Machine-learning estimates, not calculations

Formula; Theory; Remark; Work of separation [J m⁻²]
Ca₃WO₆ (101̄) covered by ErAs (100); ML-predicted r²SCAN+rVV10; this method failed a lab check: work of separation; 1.17
IrO₂ (101) covered by TiSi₂ (001) [Cmcm]; ML-predicted r²SCAN+rVV10; -; 4.35
ZrTe₂ (0001) covered by Nb₃Si₂ (110); ML-predicted r²SCAN+rVV10; -; 1.49
YI₃ (0001) covered by ε-GaSe (0001); ML-predicted r²SCAN+rVV10; -; 0.19
GaAs (110) covered by Nb₂Se (100); ML-predicted r²SCAN+rVV10; this method failed a lab check: work of separation; 1.12
Pm-3m HoTl(110) on Fm-3m Pd(111); ML-predicted r²SCAN+rVV10; -; 3.74
Im-3m Ta(110) on R-3m RbSmSe2(0001); ML-predicted r²SCAN+rVV10; this method failed a lab check: work of separation; 0.33
hexagonal La (0001) covered by Ho (0001); ML-predicted r²SCAN+rVV10; -; 2.05
Sn(100) on Mo2C(111) (ζ-Fe2N structure); ML-predicted r²SCAN+rVV10; this method has passed no lab check, and failed one on pairs that react; 2.55
Mg₂PN₃ (100) covered by MnPt (101); ML-predicted r²SCAN+rVV10; this method failed a lab check: work of separation; 1.5
Cmcm NbB(010) on P42/mnm MgSb2O6(100); ML-predicted r²SCAN+rVV10; this method failed a lab check: work of separation; 3.96
I-4 Zr3Te(110) on Fm-3m Co2FeSi(110); ML-predicted r²SCAN+rVV10; -; 4.14